Sc5C2 (space group P63/mmc) by ML-r²SCAN → minimum unscreened plasma frequency 1.14 eV
Y4GaSi7Rh2Au6 (space group R3m, no. 160) by ML-r²SCAN → minimum unscreened plasma frequency 2.69 eV
Hf2FeB2 (space group Cmmm) by ML-r²SCAN → minimum unscreened plasma frequency 2.94 eV
Sr2CaAg4Mg3 (space group P-4m2) by ML-r²SCAN → minimum unscreened plasma frequency 3.89 eV
Sc3Se3N5 (space group P4mm, no. 99) by ML-r²SCAN → minimum unscreened plasma frequency 0.50 eV
Ba4Mg3Al (space group P4/mmm, no. 123) by ML-r²SCAN → minimum unscreened plasma frequency 2.56 eV
Sc2Rh5N4 (space group Fmmm) by ML-r²SCAN → minimum unscreened plasma frequency 2.51 eV
Zr4CuGa (space group P4/mcc, no. 124) by ML-r²SCAN → minimum unscreened plasma frequency 2.67 eV
Mo7Cu3 (space group Pmna, no. 53) by ML-r²SCAN → minimum unscreened plasma frequency 3.07 eV
Hf2CoTe4 (space group C2/m) by ML-r²SCAN+rVV10 → minimum unscreened plasma frequency 1.47 eV
SrMg2Pt2 (space group I4/mmm) by ML-r²SCAN → minimum unscreened plasma frequency 4.53 eV
Ta2NbSi8W (space group C2/m, no. 12) by ML-r²SCAN → minimum unscreened plasma frequency 2.67 eV
NbPd2 (space group Cmmm, no. 65) by ML-r²SCAN → minimum unscreened plasma frequency 4.33 eV
Sc2CuAl9 (space group P4/mmm, no. 123) by ML-r²SCAN → minimum unscreened plasma frequency 3.78 eV
Mg2Cr2Pt3 (space group R-3m, no. 166) by ML-r²SCAN → minimum unscreened plasma frequency 2.16 eV
Sr4Hf6Ga3SiSb10 (space group R-3m, no. 166) by ML-r²SCAN → minimum unscreened plasma frequency 1.24 eV
Hg2FeCoGe2 (space group Ibam, no. 72) by ML-r²SCAN → minimum unscreened plasma frequency 1.89 eV
Hf3Cu6Ga5 (space group Immm) by ML-r²SCAN → minimum unscreened plasma frequency 3.08 eV
Mn2Sb3Te (space group Immm, no. 71) by ML-r²SCAN → minimum unscreened plasma frequency 2.82 eV
TiV2Cu8 (space group Cmm2, no. 35) by ML-r²SCAN → minimum unscreened plasma frequency 1.81 eV
BaSrGaNi2Pt3 (space group Pm) by ML-r²SCAN → minimum unscreened plasma frequency 1.78 eV
Zr2Ta14Ti7Se31 (space group I4/m, no. 87) by ML-r²SCAN → minimum unscreened plasma frequency 0.95 eV
CoPtP (space group Pnma, no. 62) by ML-r²SCAN → minimum unscreened plasma frequency 2.17 eV
CsBeCrTe3 (space group Cmcm, no. 63) by ML-r²SCAN+rVV10 → minimum unscreened plasma frequency 0.32 eV